# Values estimated by a neural network for known or invented materials

1. a-Al–Li–Ta–O (21 at.% Al, 13 at.% Li, 8 at.% Ta and 58 at.% O): ML-r²SCAN (remark: a learned potential made the glass) static dielectric constant 10
2. amorphous Zn32In30Mg22Al16 oxide: ML-r²SCAN (remark: a learned potential made the glass) static dielectric constant 12